formula  method  interface energy E_int [J m-2]
YSn3/O-terminated diamond(110) stack  ML-r2SCAN meta-GGA  -1.59
TaNi2Ga/Ga2AsSb(001) stack  ML-r2SCAN meta-GGA  0.85
ErGa3/InAs(001) stack  ML-r2SCAN meta-GGA  0.01
Zr2Cu/InP(001) stack  ML-r2SCAN meta-GGA  -1.40
Nb6C5/Ge(110) stack  ML-r2SCAN meta-GGA  1.10
ScPt3 on CdTe(110)  ML-r2SCAN meta-GGA  0.85
ZrAl3/In2AsP(110) stack  ML-r2SCAN meta-GGA  0.86
ScCu2Ga/InP(001) stack  ML-r2SCAN meta-GGA  -0.28
PtBi2/InP(110) stack  ML-r2SCAN meta-GGA  0.71
TaPd2/InGaP2(110) stack  ML-r2SCAN meta-GGA  0.47
AuGa2/6H-SiC(000-1) stack  ML-r2SCAN meta-GGA  1.55
Zr3Cu4Si2/In2AsP(001) stack  ML-r2SCAN meta-GGA  0.03
Zr2Cu on 6H-SiC(0001)  ML-r2SCAN meta-GGA  0.85
YIr/β-Ga2O3(-201) stack  ML-r2SCAN meta-GGA  -2.29
PdGa/AlN(0001) stack  ML-r2SCAN meta-GGA  2.05
TiAl/BP(110) stack  ML-r2SCAN meta-GGA  0.79
Ag3Sn/c-BN(001) stack  ML-r2SCAN meta-GGA  4.94
LaZn/InGaP2(001) stack  ML-r2SCAN meta-GGA  -2.05
Ta2Ni/InGaAs2(110) stack  ML-r2SCAN meta-GGA  0.79
RhTe on ZnO(10-10)  ML-r2SCAN meta-GGA  1.03
Pt2Te3/Si(001) stack  ML-r2SCAN meta-GGA  0.20
Zr3Cu4Si2 on AlGaN2(0001)  ML-r2SCAN meta-GGA  -0.43
CaAu5/InGaP2(110) stack  ML-r2SCAN meta-GGA  0.16
Nb2Se/Si(111) stack, with interfacial C  ML-r2SCAN meta-GGA  0.58